Neural-network predictions for possibly hypothetical materials (not first-principles results).

According to ML-DFT-r2SCAN, Rb3Lu2Sc6PoSb3O20 (P-1) has a clamped-ion permittivity ε∞ computed with the r2SCAN functional of 3.94.

According to ML-DFT-r2SCAN, CsScO2 (R-3m) has an electronic dielectric constant of 4.23.

At the ML-DFT-r2SCAN level, SbPO4 (P3_121) shows an electronic dielectric constant of 3.50.

At the ML-r²SCAN and r²SCAN+rVV10 level, C10H8F3LiN4O (P-1) shows an electronic dielectric constant of 2.62.

At the ML-DFT-r2SCAN level, SrPb2I3F3 (P2/m) shows an electronic dielectric constant of 4.48.

According to ML-DFT-HSE06, Sc2GaFeO6 (Cmc2_1) has an electronic dielectric constant of 4.16.

At the ML-DFT-r2SCAN level, In3AsP2 (Cc) shows a clamped-ion permittivity ε∞ computed with the r2SCAN functional of 10.6.

At the ML-r²SCAN+rVV10 and PBEsol+U level, Ni(SeHfN)2 (C2/m) shows an electronic dielectric constant of 11.4.

At the ML-r²SCAN+rVV10 and HSE06 level, TiBiTe3F (C2) shows an electronic dielectric constant of 15.8.

At the ML-HSE06, on the structure from r²SCAN+D4 level, Mg2ZnSb2 (P3m1) shows an optical dielectric constant ε∞ calculated with HSE06 of 13.8.

According to ML-DFT-HSE06, GaMo4Te8 (F-43m) has an electronic dielectric constant of 13.4.

At the ML-DFT-HSE06 level, Zr2Sc3Al7Zn9O28 (Pm) shows an electronic dielectric constant of 3.60.

At the ML-DFT-HSE06 level, LaGaV2O8 (I-4m2) shows an electronic dielectric constant of 3.85.

At the ML-DFT-r2SCAN level, CaZnTi2O6 (R3) shows a clamped-ion permittivity ε∞ computed with the r2SCAN functional of 4.91.

According to ML-DFT-r2SCAN, Zn3WO6 (P1) has an electronic dielectric constant of 4.76.

At the ML-DFT-HSE06 level, CaYNiF7 (P2_1) shows an electronic dielectric constant of 2.18.

According to ML-DFT-r2SCAN, PbSeO4·H2O (C2/c) has an electronic dielectric constant of 3.35.

At the ML-DFT-r2SCAN level, Ba3TiCu2WO10 (Cmcm) shows an electronic dielectric constant of 5.57.

At the ML-DFT-r2SCAN level, LuV3O9 (P2_1/m) shows a clamped-ion permittivity ε∞ computed with the r2SCAN functional of 4.25.

According to ML-r²SCAN and r²SCAN+rVV10, MgIn2Te2Se2 (C2) has an electronic dielectric constant of 6.82.

At the ML-DFT-HSE06 level, FeV2MoO8 (P-1) shows an electronic dielectric constant of 6.60.

According to ML-DFT-r2SCAN, Ca2Ti7O16 (R-3) has a clamped-ion permittivity ε∞ computed with the r2SCAN functional of 6.25.

According to ML-DFT-HSE06, HfTaN3 (C2/c) has an electronic dielectric constant of 8.1.

According to ML-DFT-HSE06, Li2ZnNb4O12 (P1) has an electronic dielectric constant of 4.63.